Q: What does ML-r2SCAN give for Ir2PdZn8 in Cmmm?
A: The reflectance at a wavelength of 633 nm is 63 %.

Task: estimate the ML-r2SCAN result for Mg2Ag3Zn in Cmmm.
Answer: reflectance at a wavelength of 633 nm 65 %

Q: What does ML-r2SCAN give for ZrCo22 in #54?
A: The reflectance at a wavelength of 633 nm is 63 %.

Task: estimate the ML-r2SCAN result for BaCu4Sb2 in #136.
Answer: reflectance at a wavelength of 633 nm 51 %

Q: What does ML-r2SCAN give for Zn12CrCuSiAu4 in #107?
A: The reflectance at a wavelength of 633 nm is 68 %.

Q: What does ML-r2SCAN+rVV10 give for Y3Mg4GeTe5 in I4/mmm?
A: The reflectance at a wavelength of 633 nm is 26 %.

Q: What does ML-r2SCAN give for Sc4Pd3In in #123?
A: The reflectance at a wavelength of 633 nm is 46 %.

Task: estimate the ML-r2SCAN result for Ti2Pd3Pt3 in P63/mmc.
Answer: reflectance at a wavelength of 633 nm 63 %

Q: What does ML-r2SCAN give for Ca3In4 in #12?
A: The reflectance at a wavelength of 633 nm is 61 %.

Q: What does ML-r2SCAN give for Ti6PtZn5 in Cmmm?
A: The reflectance at a wavelength of 633 nm is 55 %.

Task: estimate the ML-r2SCAN result for ScAg2Au9 in #166.
Answer: reflectance at a wavelength of 633 nm 64 %

Task: estimate the ML-r2SCAN+rVV10 result for AgCoTeSe4 in #74.
Answer: reflectance at a wavelength of 633 nm 47 %

Task: estimate the ML-r2SCAN result for Ca4MgInNi6 in #99.
Answer: reflectance at a wavelength of 633 nm 59 %

Q: What does ML-r2SCAN give for CaNi2Al9 in #191?
A: The reflectance at a wavelength of 633 nm is 65 %.

Q: What does ML-r2SCAN give for Hf12Zr2Co2Si2SbTe5 in #99?
A: The reflectance at a wavelength of 633 nm is 48 %.

Q: What does ML-r2SCAN give for GeBe12 in #139?
A: The reflectance at a wavelength of 633 nm is 58 %.